Formula; Space group; Theory; Result
Cu15ZnGa4; Amm2; ML-DFT (r2SCAN); lowest plasmon 14.1 eV
junction between AlGaP (Al content 75%) and InP, coherently strained to (110)-oriented GaAs; -; ML-HSE06 + SOC; predicted second layer's gap 1.39 eV